These calculated values have been blurred a little, so none is exact

* monoclinic HfO2, one N atom in place of a host O atom adjacent to a single S atom replacing O: approximate HSE06 (remark: a level of N_O–S_O may be missing) stabilization energy of the pair in N_O(-1) + S_O(0) → N_O–S_O(-1) 0.54 eV